| crystal | space group | case | theory | remark | result |
|---|---|---|---|---|---|
| MgPt$_2$ | Fd-3m | (111) facet | ML-r2SCAN meta-GGA | - | work function 4.05 eV |
| Ga19Sb15P4 | R3 | - | ML-r2SCAN meta-GGA | - | static dielectric constant ε$_0$ 15.6 |
| Zr$_3$In$_3$Cu$_3$Te$_8$Se$_4$ | P2$_1$/c | - | ML-r²SCAN+rVV10 | - | electron effective mass 0.73 mₑ |
| LaCuOTe | P4/nmm | (111) facet | ML-r²SCAN+U | - | VBM depth below vacuum 3.79 eV |
| Nb$_3$V$_4$W$_2$ | P-3m1 | - | ML-r²SCAN, quasi-harmonic to first order | - | direction-averaged linear expansion coefficient α$_L$(300 K) computed with the r2SCAN functional 6.6 ×10⁻⁶ K⁻¹ |
| amorphous Si56Ti44 oxynitride with 32% N | - | - | ML-r²SCAN with HSE06's shift | a learned potential made the glass; this method failed a lab check | predicted Tauc band gap 3.51 eV |
| NaYbF4 | P1 | - | ML-r2SCAN meta-GGA | - | effective mass (holes) 23.6 mₑ |
| RuB$_2$ on an InAs(100) substrate | - | - | ML-r2SCAN meta-GGA | - | interfacial energy 1.54 J m⁻² |